Estimates, from a fitted model

# ML-estimated C44 [GPa]; ML-estimated bulk modulus [gigapascals]; ML-estimated Debye temperature Θ_D [kelvins]; ML-estimated mean atomic volume [Å^3]
CsK3RbInCl8 6.4, 15, 168, 31
ZrTaV 27.9, 130, 206, 18.6
ErAl7.9Ge4.1 37.1, 79, 363, 18.6
aluminum oxyfluoride 107, 160, 828, 9.6
CuCl0.3Br0.7 14.4, 38, 164, 22
Fd-3m HfPd2 70, 160, 230, 16.6
Sr3Sb2ZnO9 36.9, 140, 392, 12.9
NaBr0.2I0.8 7.8, 17, 172, 33
BPCl8 4.12, 7.8, 164, 27
Cd0.72Fe0.28O 52, 150, 359, 12.5
Fe0.98Mg0.02CO3 40.1, 120, 520, 9.8
Sc0.39In0.61N 66, 150, 442, 13.9
YbB2Rh3 97, 230, 408, 12.6
BeCrNi 104, 170, 559, 10.3
Fd-3m LaV2 14.4, 71, 179, 20
W0.96Mo0.04C1.007 326, 400, 659, 10.4
Ge0.9Tl0.1 38.5, 63, 272, 22
Cd2Si 33.2, 63, 273, 22
Ba4CoH2F8 23.2, 48, 262, 16.5
Rb2SBr6 9.3, 16, 140, 32
CuClF 12.8, 28, 241, 16.5
GaNO4 18.7, 28, 309, 13.2
Co0.4Mn0.6 105, 130, 430, 12.2
P2_13 Hf(MoS4)2 17.8, 28, 226, 24
selenium hexafluoride 2.46, 6.9, 152, 14.8
CsY2F7 26.1, 62, 325, 16.1
Rb2SeBr6 9.4, 16, 138, 32
Pr3Sn2 29.4, 53, 206, 31
Al2Ti2Se7 13.6, 29, 218, 23
Ir0.976Rh0.244Se2 69, 130, 277, 18.4
NiGeRh 68, 190, 336, 12.8
Sr(HO)2 12.0, 32, 337, 12.0